However they are worded, all statements below give machine-learned estimates of the named method's results, not calculations or measurements. Some random noise has been added.

For the binding energy (cost of moving the two defects far apart, all species neutral) of a defect pair in In2O3 (Ia-3) with the Nb interstitial next to Co substituting for In, surrogate HSE06 yields about 3.0 eV.
Turning to Pd(111) in contact with delafossite-type PdCoO2(01-12) across an interface containing 7.7e14 atoms/cm² of O (remark: not checked against measurements), the surrogate r2SCAN interfacial work of separation (both surfaces relaxed, impurity retained by the one that binds it more strongly) amounts to 1.19 J/m2.
The surrogate r2SCAN+rVV10 work of separation for a layer of Sb(0001) on a substrate of C54-type TiSi2(001) with 4.4 atoms of O per square nanometre sandwiched between them (remark: this method has passed no lab check, and failed one on pairs that react) is 0.5 J/m².
Within surrogate HSE06, the defect binding energy (pair and separate parts all uncharged, positive means bound) for Be at a site normally held by Si paired with Na occupying one Si site at nearest-neighbour distance in Si comes to about 2.2 eV.
Surrogate HSE06 | one Cu atom in an interstitial position next to the Cd-on-Ca substitution in fluorite CaF2 | neutral-pair binding energy (positive when the pair is more stable than its separate neutral parts) | 1.6 eV
For a system consisting of the 1NN complex of the N interstitial with W on the Ge sublattice in germanium, the surrogate HSE06 neutral binding energy (referenced to the two isolated neutral defects, positive if pairing is favoured) is about 2.54 eV.
The surrogate HSE06 number for the pair dissociation energy (energy needed to split the neutral pair into isolated neutral defects) of Co on the In sublattice as a nearest neighbour of F at an interstitial site in In0.5Ga0.5As, with In and Ga in alternate (001) planes (the real alloy is mostly random) is about 0.6 eV.
